crystal & functional & free energy of solute segregation to grain boundaries [eV] \\
\hline
In in Al at 800 K & ML-r²SCAN & -0.50 \\
Au in Cu at 800 K & ML-r²SCAN & -0.32 \\
Tl in hcp Co at 550 K & ML-r²SCAN & -0.83 \\
bismuth in hexagonal close-packed cobalt at 700 K & ML-r²SCAN & -0.95 \\
Mg dissolved in Ag at 600 K & ML-r²SCAN & -0.14 \\
Pd in Ru at 550 K & ML-r²SCAN & -0.39 \\
Mn dissolved in Al at 400 K & ML-r²SCAN & -0.10 \\
K in Au at 800 K & ML-r²SCAN & -0.92 \\
In dissolved in Ta at 550 K & ML-r²SCAN & -0.36 \\
Sn dissolved in Cu at 550 K & ML-r²SCAN & -0.62 \\
Nb in Al at 450 K & ML-r²SCAN & -0.39 \\
Sn dissolved in Pd at 700 K & ML-r²SCAN & -0.23 \\
K in hcp Co at 750 K & ML-r²SCAN & -1.73 \\
Se dissolved in Ti at 400 K & ML-r²SCAN & -0.61 \\
Te dissolved in Cu at 550 K & ML-r²SCAN & -0.95 \\
O dissolved in Ag at 400 K & ML-r²SCAN & -0.42 \\